{"compound": "Ba2(CO3)F2", "space_group": "Pbcn", "system": "(100) facet", "method": "ML-r2SCAN", "surface energy γ [J/m²]": 0.49}